* cubic Tl2PtCl6 (111)/trigonal GeO2 (10-10) interface: ML-r²SCAN+rVV10 (remark: this method failed a lab check) work per unit area to separate the interface into two free surfaces 0.52 J m⁻²